Machine-learning estimates, not calculations

compound & symmetry & case & functional & result \\
\hline
ZrO2 & P21/c & C in interstitial configuration in the 0 charge state, monoclinic & surrogate r2SCAN & energy barrier for diffusion (excluding formation) 2.02 eV \\
GaP & F-43m & interstitial W atoms with charge +4, zinc-blende & ML-estimated r2SCAN & migration barrier 2.06 eV \\
SiC & P63mc & Fe_int, q = +1, 4H & surrogate r2SCAN & migration energy 2.35 eV \\
rutile SnO2 & - & C(i) [0] & ML-HSE06 & migration barrier 1.83 eV \\
polar orthorhombic HfO2 & - & In_int in charge state +1 & ML-HSE06 & energy barrier for diffusion (excluding formation) 1.69 eV \\
Sc2O3 & Ia-3 & -3 state of Y_Sc with a neighbouring V_Sc, bixbyite & surrogate r2SCAN & migration barrier 2.66 eV \\
Y2O3 & Ia-3 & vacancy-mediated P diffusion, bixbyite, on O's site, paired with a vacancy of O, charge +1 & ML-estimated r2SCAN & migration energy 2.03 eV \\
zinc-blende GaSb & - & 0 state of the interstitial Re atom & ML-estimated r2SCAN & migration enthalpy 0.82 eV \\